Calculated results with some random noise added

Q: What does approximate HSE06 give for a Lu atom occupying a Hf lattice site complexed with the Li interstitial in monoclinic HfO₂?
A: The binding energy (isolated defects minus complex) for neutral pair from neutral constituents is 5.38 eV.

Q: What does approximate HSE06 give for a La atom occupying a Zr lattice site complexed with a Nb atom occupying a Zr lattice site in monoclinic ZrO₂ (remark: the host may rearrange around La_Zr–Nb_Zr(+2); the host may rearrange around La_Zr(+1))?
A: The binding energy (isolated defects minus complex) for La_Zr• + Nb_Zr• -> (La_Zr–Nb_Zr)•• is -0.06 eV.